ZrTiNb4 (P2/m), (101) surface by ML-r2SCAN+D4 -> work function 3.67 eV
a-Nb36S50Se14 by ML-r2SCAN (remark: a learned potential made the glass) -> static dielectric constant 17.0
Tl12CdBr9Cl5 (I-4) by ML-HSE06 -> predicted band gap 3.31 eV
Ga2Y7Te2 (Imm2) by ML-r2SCAN+rVV10 -> predicted band gap 0.00 eV
a-Si0.57Al0.3Y0.13O1.107N0.452 by ML-r2SCAN+rVV10 (remark: a learned potential made the glass) -> Young's modulus 133 GPa
RuScBa2O6 (R3c) by ML-r2SCAN and HSE06 -> static dielectric constant 27.6
SrCN2 (R-3m), oxygen atom occupying a nitrogen lattice site, at the chemical potential limit most favorable to the defect by ML-r2SCAN with HSE06 band edges (remark: further charges may be stable) -> formation energy with Fermi level in mid gap 1.64 eV
VLa7Ba7Sb7SeO40 (P2_12_12_1) by ML-r2SCANh -> static dielectric constant 18.1
body-centered cubic Nb, W at infinite dilution by ML-r2SCAN -> heat of solution from its element -0.05 eV
AlY3B (Pm-3m) by ML-r2SCAN, quasi-harmonic to first order -> mean linear thermal expansion at 300 K by r2SCAN 8.6 10⁻⁶/K
ZnCa3O4 (P-1) by ML-r2SCAN (remark: without LO-TO splitting) -> highest zone-center phonon frequency 556 cm-1
BeLi6O4 (10-10) (P6_3mc) by ML-r2SCAN -> ionization energy 3.91 eV